Machine-learning estimates, not calculations

formula; method; remark; result
orthorhombic Nb2C(100) covered by orthorhombic YGe3(001); ML-r²SCAN+rVV10; -; interface separation energy 2.93 J/m2
cubic FeRh(100) covered by tetragonal Zr9S2(001); ML-r²SCAN+rVV10; -; interface separation energy 3.69 J/m2
orthorhombic CrB(010) covered by orthorhombic PdSi(011); ML-r²SCAN+rVV10; -; interface separation energy 3.46 J/m2
orthorhombic ScSi(111) covered by hexagonal C(0001); ML-r²SCAN+rVV10; -; interface separation energy 0.29 J/m2
tetragonal Sr2TiO4(001) covered by L12 NbRh3(100); ML-r²SCAN+rVV10; this method failed a lab check: work of separation; interface separation energy 2.33 J/m2
I41/amd YSi2(101) on Cmcm ZrGe2(010); ML-r²SCAN+rVV10; -; interface separation energy 2.43 J/m2
Zr(0001) on LaAlO3(10−14) (rhombohedral perovskite structure); ML-r²SCAN+rVV10; this method failed a lab check: a work of adhesion's change between two substrates; work of interfacial separation per unit area 2.42 J/m2
P63/mmc Nb2AlC(0001) on P63/mmc InSe(0001); ML-r²SCAN+rVV10; this method failed a lab check: work of separation; interface separation energy 2.25 J/m2
tetragonal Ir3Si(101) covered by cubic Ca(100); ML-r²SCAN+rVV10; -; interface separation energy 2.95 J/m2
cubic CdTe(100) covered by monoclinic ZnWO4(111); ML-r²SCAN+rVV10; -; interface separation energy 0.31 J/m2
α-SrBr2(100) covered by trigonal HfTe2(0001); ML-r²SCAN+rVV10; this method failed a lab check: work of separation; interface separation energy 0.26 J/m2
B2 VTc(110) covered by α-Pt2Si(112); ML-r²SCAN+rVV10; -; interface separation energy 4.12 J/m2
WC-type MoP(10-10) covered by tetragonal Ti2N(210); ML-r²SCAN+rVV10; -; interface separation energy 3.71 J/m2
Pm-3n Mo3Ge(100) on P213 RuSi(100); ML-r²SCAN+rVV10; this method failed a lab check: work of separation; interface separation energy 4.75 J/m2
Ir(111) on Y2Si2O7(110) (thortveitite structure); ML-r²SCAN+rVV10; this method failed a lab check: a work of adhesion's change between two substrates; work of interfacial separation per unit area 1.09 J/m2
CsCl-type NdCd(110) covered by cubic YP(100); ML-r²SCAN+rVV10; -; interface separation energy 1.39 J/m2
orthorhombic CaZrO3(100) covered by tetragonal FePd(001); ML-r²SCAN+rVV10; this method failed a lab check: work of separation; interface separation energy 1.99 J/m2
rhombohedral AlF3(01-12) covered by monoclinic ScTaO4(010); ML-r²SCAN+rVV10; -; interface separation energy 0.86 J/m2
tetragonal BaS3(001) covered by rhombohedral ScAlCO(01-12); ML-r²SCAN+rVV10; -; interface separation energy 1.32 J/m2
Fd-3m Ca2Nb2O7(110) on R-3m BaTiF6(10-10); ML-r²SCAN+rVV10; -; interface separation energy 0.4 J/m2
AuCu3-type TmIn3(100) covered by C15 ZrW2(111); ML-r²SCAN+rVV10; -; interface separation energy 3.68 J/m2
P4/mbm Hf3Si2(110) on P63/mmc Cr2AlC(0001); ML-r²SCAN+rVV10; -; interface separation energy 5 J/m2
cubic BaSnO3(100) covered by rhombohedral KErS2(10-14); ML-r²SCAN+rVV10; -; interface separation energy 1.68 J/m2
hexagonal WN(0001) covered by rhombohedral Ni3S2(10-11); ML-r²SCAN+rVV10; -; interface separation energy 3.45 J/m2